ML estimates for materials that may not exist (not simulated directly):

| compound | space group | case | functional | remark | result |
|---|---|---|---|---|---|
| Si/Si0.59375Ge0.3125Sn0.09375 heterojunction, strained to Ge (110) | - | - | ML-HSE06 + spin-orbit coupling | this method failed a lab check | electron barrier from the first layer into the second 0.28 eV |
| Rb2SnO3 | P21/c, monoclinic | - | ML-r2SCAN | - | electronic permittivity 2.89 |
| Lu2SnAs2S10 | P21/c | - | ML-r2SCAN | - | formation energy -0.86 eV/atom |
| K3Ta7O19(10-10) surface | P63/m, hexagonal | - | ML-r2SCAN+rVV10 | - | surface energy 1.28 J/m2 |
| P63/mmc MoSe2(0001) on Fm-3m CaS(100), fit 2 | - | - | ML-r2SCAN+rVV10 with HSE06 band edges | - | valence offset (film less substrate) 0.25 eV |
| Ca3UP4 | P2/c, monoclinic | U-on-Ca antisite | ML-DD-RSH-CAM | further charges may be stable | transition level above valence band (0/-1) 1.54 eV |
| melt-quenched amorphous Ge30Si11Sb25Te34 (at.%) | - | - | ML-r2SCAN+rVV10 | a learned potential made the glass | Young's modulus 31.9 GPa |
| SrSc2O4 | Fd-3m | (100) surface, from the bulk band edges | ML-r2SCAN+U | - | ionization energy 5.05 eV |
| YTl3Ga8Au6O2 | P-4m2, tetragonal | - | ML-r2SCAN | - | plasma frequency 4.26 eV |
| melt-quenched amorphous Hf0.74Al0.26O1.45N0.28 | - | - | ML-r2SCAN+rVV10 | a learned potential made the glass | Young's modulus 160 GPa |
| ZrVPt6(115) surface | P4/mmm, tetragonal | - | ML-PBEsol | - | work function 5.12 eV |
| MgCu2SnSb4(001) surface | C2/m, monoclinic | - | ML-PBEsol | - | surface energy 0.37 J/m2 |
| P-31m Ta2N(0001) contact on R3c LiTaO3(11-20) | - | - | ML-r2SCAN+rVV10 with HSE06 band edges | this method failed a lab check | electron barrier 0.96 eV |
| Y9Zn3InCo4Sn15(3-2-11) surface | P-3, trigonal | - | ML-r2SCAN | - | adsorption energy of O by r2SCAN -1.77 eV |
| Mg13Sc2In2Pt3 | Cm, monoclinic | - | ML-r2SCAN | - | shear modulus 27.5 GPa |
| Li3Ce2AgSe6 | C2/m | - | ML-r2SCAN | - | estimated band gap 0.65 eV |
| Mn3VO8(310) surface | Cmc21, orthorhombic | - | ML-r2SCAN | - | surface energy 0.90 J/m2 |
| P-4m2 HgCdTe2(100) [zincblende (110)]/P-3m1 Ge2As2Te5(0001) interface | - | - | ML-r2SCAN+rVV10 | this method failed a lab check | work of separation 0.24 J/m² |
| Ta8AlSb5 | I422, tetragonal | - | ML-r2SCAN | - | bulk modulus 161 GPa |
| Y6Al5V2Au3S20 | I-42d, tetragonal | - | ML-r2SCAN | - | formation energy -1.55 eV/atom |
| LaZn3Ge | Cmcm, orthorhombic | - | ML-r2SCAN | without LO-TO splitting | highest zone-center phonon frequency 234 cm-1 |
| Ti3Ru2 | I4/mmm, tetragonal | - | ML-r2SCAN | - | bulk modulus 195 GPa |
| Tl(0001)–rhombohedral trifluoride-structured AlF3(01−12) interface | - | - | ML-r2SCAN+rVV10 | this method failed a lab check | work of separation 0.27 J/m² |
| ordered RuAs0.5P0.5 | P21/m, monoclinic | - | ML-HSE06 | - | estimated band gap 0.00 eV |